# Properties predicted by machine learning (not simulated directly)

Within ML-r²SCAN, CaTbFeNi3Ge4 [P-62m] (remark: 4f levels left out) is found to have a predicted electronic band gap of 0.00 eV.

Lu3B4Au5S4O14 [C2/c] was studied in ML-HSE06, on the structure from r2SCAN, where its high-frequency dielectric constant (HSE06) equals 4.64.

Within ML-r²SCAN, a Pd3Pb/AlGaSb2(110) stack is found to have an interfacial energy σ of -0.26 J m⁻².

the anti-CdI2-type Ta2C(0001)/Ir(001) interface was studied in ML-r2SCAN+rVV10 (remark: this method failed a lab check), where its ideal work of separation equals 6.59 J m⁻².

Migration of the oxygen vacancy in lead metagermanate [P4mm] (ion charge: -2, path: the easiest) was studied in ML-r2SCAN on a learned potential's paths, where its migration barrier equals 0.61 eV.

Within ML-HSE, RbCsMnTe2 [P3m1] is found to have a predicted electronic band gap of 2.67 eV.

Within ML-r2SCAN+rVV10, the LaMoIr6(201) surface [Pa-3] is found to have a work function of 4.25 eV.

In and Co on each other's sites in ZnInCoRh [P-4m2] (charge: 0) was studied in ML-r²SCAN, where its total energy change on exchanging the positions of two nearby atoms equals 0.28 eV.

PbSnO3/PbTiO3 on CaTiO3(001) was studied in an ML model of a dielectric-dependent hybrid + spin-orbit coupling (remark: this method failed a lab check), where its valence band discontinuity ΔEv (positive if higher in PbSnO3) equals -0.64 eV.

Within ML-r²SCAN, NbPb deposited on a-Al2O3 (remark: a learned potential made the glass) is found to have an unrelaxed work of separation of 0.27 J m⁻².

amorphous lanthanum zirconium oxynitride (Zr/(La+Zr) = 0.31, N/(N+O) = 0.12) was studied in ML-r2SCAN+rVV10 (remark: a learned potential made the glass), where its modulus of elasticity equals 89 GPa.

Ba2ThRh5 [C2/m] was studied in ML-r²SCAN, where its formation energy equals -0.43 eV/atom.